According to ML-HSE, Mn on Sn's site in K2Au2SnS4 (P-1) (remark: further charges may be stable) has a charge-state transition level (0/-1) referenced to the VBM of 0.87 eV.